Estimated by a model fitted to DFT

We ran estimated r2SCAN+rVV10 on ZrRh3 (111)/SrAg5 (0001) and found that its work of interfacial separation is 2.93 J m-2. We ran estimated r2SCAN+rVV10 on CuGaSe2 (110)/RbIO3 (11-20) and found that its work of interfacial separation is 0.5 J m-2. When a Na (110) coating on Al2SiO5 (001) (andalusite structure) is calculated with estimated r2SCAN+rVV10 (remark: this method failed a lab check: a work of adhesion's change between two substrates), the work of separation (WoS) is 0.94 J m-2. We ran estimated r2SCAN+rVV10 on R-3m SrZrN2(10-14) on F-43m BAs(100) and found that its work of interfacial separation is 2.78 J m-2.